Formula & Theory & Mass density (ρ) [g cm⁻³] \\
\hline
amorphous Ge32Si17Ga4Te47 & an ML model of a learned potential & 4.8 \\
amorphous As oxynitride with 20% N & an ML model of a learned potential & 3.9 \\